Estimates, from a fitted model

# ML-estimated fundamental band gap [electron volts]; ML-estimated Debye temperature [K]; ML-estimated linear coefficient of thermal expansion [×10⁻⁶ K⁻¹]
Tb4InSbS9 [Aea2] 2.14, 270, 12.0
SnSe1.98O0.02 1.18, 180, 12.0
tetragonal MoSiO4 [No. 141] 2.23, 670, 4.8
tetragonal La0.8Nd1.2Ge2O7 [No. 92] 4.96, 400, 7.1
monoclinic BiI0.7Br0.3 [No. 12] 0.14, 100, 27.3
Hg2C2N4H3SCl 3.41, 170, 22.9
Y0.05Sb1.95Se3 1.10, 180, 18.7
SnTe0.067Se0.603S0.3I0.03 0.86, 190, 16.7
Sr3Ge9N14 3.10, 490, 6.1
Cs2NaYCl5.75I0.25 6.42, 190, 33.5
hexagonal SrReH9 [No. 194] 3.72, 320, 24.6
Sc1.95Cr0.05S5Se 1.62, 300, 12.8
Sn0.9Zr0.1O2 4.08, 550, 4.1
Rb0.6K1.4MnS2 2.79, 220, 23.9
Sr2YbFeO6 1.61, 410, 9.9
Ba3Ta6Ti4O26 3.41, 420, 5.5